Estimates, from a fitted model

Columns: ML-estimated ΔH_f [eV/atom]; ML-estimated melting temperature [kelvins]; ML-estimated bulk modulus [GPa]; ML-estimated Young modulus [GPa]; ML-estimated thermal conductivity k [W/mK]
SrIrS₃, -1.1, 1500, 83, 94, 2.17
CrCl₆, -0.71, 300, 9.5, 12.8, 1.27
Dy₂MnN₃, -1.5, 2100, 168, 245, 4.91
HfAl₀.₉₃Zn₂.₀₇, -0.40, 1500, 110, 178, 48.6
rubidium calcium chloride, -2.6, 1000, 23.7, 31.2, 1.56
La₂Sm₆SO₁₁, -3.8, 2300, 126, 150, 2.34
Cs₃Cu₂In₂N₃O₁₄, -1.1, 900, 37.3, 44.2, 1.34
LiAgRu₂O₅, -1.2, 1400, 145, 125, 3.13
OsRh₄, 0.02, 2200, 289, 414, 109
Lu₅Pb₃, -0.62, 1900, 65, 94, 5.9
BaMgO₂, -3.0, 1900, 92, 118, 2.77
magnesium tetraborate, -2.8, 1500, 211, 329, 19.0
Sc₂Sn₂O₇, -2.9, 2100, 206, 266, 3.26
Na₆Hf₃Zn₂Cl₂₂, -2.0, 770, 17.6, 20.5, 0.78
BaMnS₃, -1.5, 1400, 48.5, 58, 1.00
CaAg₂SnS₄, -0.8, 1100, 42.2, 34.1, 0.65